Surrogate-model predictions

At the ML-estimated HSE06 level, a nearest-neighbor pair of a beryllium atom at an interstitial site and substitutional nitrogen on the oxygen sublattice in monoclinic HfO2 shows a pair binding energy for a Fermi level at the conduction band's bottom of -0.07 eV.